Formula  Functional  Remark  Result
Al2O3 with a LaSn overlayer  ML-DFT-r2SCAN  a learned potential made the glass; this method failed a lab check  Φm,eff 3.41 eV
monolayer GaTe on Pb(110)  ML-r2SCAN+rVV10 with HSE06 band edges  this method failed a lab check  electron injection barrier 0.43 eV